{"formula": "Hf2Cu6NiPt3", "sg": "Pbca", "xc": "ML-PBEsol+SOC", "bulk resistivity at room temperature [μΩ·cm]": 20.4}
{"formula": "Pt2Ga2Al", "sg": "P3m1", "case": "(10-11) surface", "xc": "ML-DFT (r2SCAN)", "WF [eV]": 4.49}
{"formula": "CaZnSi2P2O9", "sg": "Pbcm", "case": "(010) surface", "xc": "ML-DFT (r2SCAN)", "valence band maximum below the vacuum level [eV]": 6.42}
{"formula": "Sr2MgSb2", "sg": "Ibam", "xc": "ML-r2SCAN+rVV10", "hole effective mass m_p* [mₑ]": 0.49}
{"formula": "Fr2HfCl2H4", "sg": "I4/mmm", "xc": "ML-r2SCAN+rVV10", "hole effective mass m_p* [mₑ]": 0.96}
{"formula": "Ba5NbGe6IrO18", "sg": "I-4", "xc": "ML-DFT (r2SCAN)", "static dielectric constant": 12.5}
{"formula": "AgBr4·5H2O", "sg": "C2/c", "xc": "ML-r2SCAN+rVV10", "formation enthalpy [eV/atom]": -0.83}
{"formula": "YScW2N6", "sg": "C2/c", "case": "interstitial Ag atom (Ag_i)", "xc": "an ML model of the study of a defect (r2SCAN, against HSE06's band edges)", "remark": "further charges may be stable", "E_form (mid-gap Fermi level, growth conditions favoring the defect) [eV]": 1.74}
{"formula": "Sr(111) bonded to Sr-terminated SrHfO3(101)", "xc": "ML-r2SCAN+rVV10", "remark": "this method failed a lab check", "separation work [J/m²]": 0.86}
{"formula": "Pt2SeO5", "sg": "P-1", "xc": "ML-DFT (r2SCAN)", "remark": "without LO-TO splitting", "maximum zone-center phonon frequency (no LO-TO splitting) [cm-1]": 801}
{"formula": "monolayer TiS3 on RuAl(110)", "xc": "ML-r2SCAN+rVV10 with HSE06 band edges", "remark": "this method failed a lab check", "n-type Schottky barrier height [eV]": 0.04}
{"formula": "Ni5Ga3 on 6H-SiC(0001)", "xc": "ML-r2SCAN with HSE06 band edges", "remark": "this method failed a lab check", "n-type Schottky barrier height [eV]": 1.12}